Approximate values from a learned model

Calculations on Rh4Ga8SrBa3 (space group R3, #146) with ML-r2SCAN yield a plasma energy of 2.38 eV. With ML-r2SCAN, we obtain for Zr10CoY2 (space group Pbam, #55) a plasma energy of 2.00 eV.